Machine-learning estimates, not calculations

With surrogate r2SCAN+rVV10, we obtain for P6_3mc ZnO(0001)A with a R-3m Y2C(0001) overlayer (remark: this method failed a lab check: work of separation) a work of separation per unit area of 4.33 J/m^2.
Calculations on Fm-3m Ac(111) on Pnma Sr2Si(100) with surrogate r2SCAN+rVV10 (remark: this method failed a lab check: work of separation) yield a work of separation per unit area of 0.85 J/m^2.
Calculations on I-42d AgAlS2(103) with a Fm-3m Al(111) overlayer with surrogate r2SCAN+rVV10 (remark: this method failed a lab check: work of separation) yield a work of separation per unit area of 1.03 J/m^2.
With surrogate r2SCAN+rVV10, we obtain for Re(0001) on top of AlPO4(10−12) (remark: this method failed a lab check: a work of adhesion's change between two substrates) an interface separation energy of 1.02 J/m^2.
With surrogate r2SCAN+rVV10, we obtain for P4/nmm PrOCl(001) with a R-3m PdCoO2(01-12) overlayer (remark: this method failed a lab check: work of separation) a work of separation per unit area of 0.5 J/m^2.
Calculations on Cmcm ZrGe2(021) on Cmcm Zr3AlN(001) with surrogate r2SCAN+rVV10 yield a work of separation per unit area of 2.8 J/m^2.
Calculations on I4/mcm KInTe2(110) with a P-4m2 Si3Ge(210) [diamond structure (310)] overlayer with surrogate r2SCAN+rVV10 yield a work of separation per unit area of 1.15 J/m^2.
With surrogate r2SCAN+rVV10, we obtain for C2/m TaSb2(20-1) with a Fm-3m Pb(110) overlayer a work of separation per unit area of 1.15 J/m^2.
With surrogate r2SCAN+rVV10, we obtain for P-3m1 AgScSe2(0001) on I4/mmm K2MgH4(001) a work of separation per unit area of 1.16 J/m^2.
With surrogate r2SCAN+rVV10, we obtain for Fm-3m AgBr(110) with a P6_3/mmc Nb2GaC(0001) overlayer (remark: this method failed a lab check: work of separation) a work of separation per unit area of 2.21 J/m^2.
Calculations on P6_3/mcm Nb5N6(0001) with a Pm-3m MgPd(111) overlayer with surrogate r2SCAN+rVV10 yield a work of separation per unit area of 2.25 J/m^2.
With surrogate r2SCAN+rVV10, we obtain for Pnma GeSe(100) with a Pm-3m TbHg(111) overlayer (remark: this method failed a lab check: work of separation) a work of separation per unit area of 2.02 J/m^2.
With surrogate r2SCAN+rVV10, we obtain for C2/m NbSb2(20-1) on P6/mmm TaB2(10-11) a work of separation per unit area of 1.61 J/m^2.
With surrogate r2SCAN+rVV10, we obtain for R32 Ni3Se2(10-11) with a Fd-3m Pd13Te3(100) overlayer a work of separation per unit area of 1.94 J/m^2.
With surrogate r2SCAN+rVV10, we obtain for R-3 MgPSe3(0001) with a Pm-3m ZrRu(100) overlayer (remark: this method failed a lab check: work of separation) a work of separation per unit area of 3.07 J/m^2.
Calculations on P6_3/mmc MnSb(10-11) with an Im-3m Na(110) overlayer with surrogate r2SCAN+rVV10 yield a work of separation per unit area of 1.29 J/m^2.